Estimated by a model fitted to DFT

monoclinic HfO2 (P21/c), In on Hf's site next to interstitial N
functional: surrogate HSE06
binding energy (positive if they attract) (In_Hf(-1) + N_i(-1) → In_Hf–N_i(-2)): -0.11 eV

4H-SiC, Sn$_\text{Si}$-Ti$_\text{Si}$ complex
functional: surrogate HSE06
binding energy (positive if they attract) (Sn_Si(0) + Ti_Si(-1) → Sn_Si–Ti_Si(-1)): -0.01 eV